AlCuSc₂ (No. 166) by ML-r2SCAN → Drude plasma energy ħΩ_p 3.53 eV
melt-quenched amorphous Si₆₀B₂₅H₁₅ (2.847 g/cc) by ML-r²SCAN+rVV10 (remark: a learned potential made the glass) → ΔE_form 0.33 eV atom⁻¹